Estimates, from a fitted model

ML-estimated energy gap [electronvolts]
Mn₀.₉Zn₀.₁S₀.₉Se₀.₁: 2.67
InSnAsS: 0.60
N₃₆H₃₀Cl₀.₁₈F₅.₈₂: 5.78
Sn₂SbS₁.₉₇Se₀.₀₃I₃: 1.61
Ca₂NdCu₂SbO₈: 1.89
Li₂Mg₀.₁₅Cd₀.₈₅SnS₄: 2.96
GdMoO₄Br: 2.93
Mg₂SmS₆: 2.40
Hg₀.₉₃Cd₀.₀₇S: 1.33
CoReO4: 1.22
RbGa0.96Al0.04Cl4: 5.88
EuFe₂BiO₆ (Pnma): 1.86
ScKTe₂: 1.67
CoCuC₄N₄: 3.08
Pb₀.₉₁Ba₀.₀₉TiO₃: 3.62
Ce0.16MnO3Pb0.84: 1.79